ML estimates:

We ran ML-hybrid DFT (HSE06) on the copper interstitial in kesterite-type Ag₂ZnGeSe₄ (remark: further charges may be stable) and found that its transition level above valence band (+1/0) is 1.3 eV.

We ran ML-hybrid DFT (HSE06) on gallium-site chromium in zinc gallium selenide (#82) (remark: further charges may be stable) and found that its transition level above valence band (+1/0) is 0.4 eV.

We ran ML-hybrid DFT (HSE06) on sulfur-site fluorine in As1 Cu1 Ge1 S1 (#160) (remark: further charges may be stable) and found that its transition level above valence band (+1/0) is 0.4 eV.

We ran ML-hybrid DFT (HSE06) on P on N's site in Ba10CuB5N12 (Pnnm) (remark: further charges may be stable) and found that its transition level above valence band (+1/0) is 0.2 eV.

We ran ML-r2SCAN with HSE06 band edges on Si on V's site in MgV2O6 (C2/m) (remark: further charges may be stable) and found that its transition level above valence band (+1/0) is 1.3 eV.

We ran ML-r2SCAN+rVV10 with HSE06 band edges on gadolinium-site silicon in Cu2 Gd2 S1 Te3 (#5) (remark: further charges may be stable) and found that its transition level above valence band (+1/0) is 0.6 eV.

We ran ML-hybrid DFT (HSE06) on silver-site strontium in Ag2 Hg1 S1 Sn1 Te3 (#8) (remark: further charges may be stable) and found that its transition level above valence band (+1/0) is 0.5 eV.

We ran ML-r2SCAN with HSE06 band edges on I on Se's site in FeSe2 (Pnnm) (remark: further charges may be stable) and found that its transition level above valence band (+1/0) is 1.1 eV.